Estimates, from a fitted model

For each compound: ML-estimated band gap E_g [eV]; ML-estimated thermal conductivity k [W/(m K)]
B2Li2S7 3.28 3.11
C2H3Te0.2O1.8 3.25 2.20
In0.95Al0.05As2S4Cl (C2/m, no. 12) 2.07 0.89
GaSbTeZn (R3m, no. 160) 1.29 7.1
Bi2S2.48Se0.52 0.84 0.77
EuS4SnZn 2.24 1.32
Ca2.96Dy1.04P3 1.30 2.04
Ga1.2Cu0.61Se2.39 1.46 2.98